a-Ge-Ti-Si-O (cation ratio Ge:Ti:Si = 46:44:10); ML-r2SCAN+rVV10 (remark: a learned potential made the glass); density: 3.62 g/cm³
amorphous Zn83Al17 oxide; ML-r2SCAN+rVV10 (remark: a learned potential made the glass); density: 5.02 g/cm³
a-TiON (35.5 at.% Ti, 51.6 at.% O and 12.9 at.% N); ML-r2SCAN+rVV10 (remark: a learned potential made the glass); density: 4.08 g/cm³
amorphous Co57Si32W11; ML-r2SCAN (remark: a learned potential made the glass); density: 9.09 g/cm³
amorphous Si45B39Ti9Sr7 oxide; ML-r2SCAN+rVV10 (remark: a learned potential made the glass); density: 2.42 g/cm³
a-Si-Se-As-Ge (25 at.% Se, 23 at.% As and 15 at.% Ge, balance Si); ML-r2SCAN+rVV10 (remark: a learned potential made the glass); density: 3.90 g/cm³
amorphous La55Al41Mo4 oxide; ML-r2SCAN+rVV10 (remark: a learned potential made the glass); density: 5.23 g/cm³
amorphous Ti50La29Nb21 oxide; ML-r2SCAN+rVV10 (remark: a learned potential made the glass); density: 4.92 g/cm³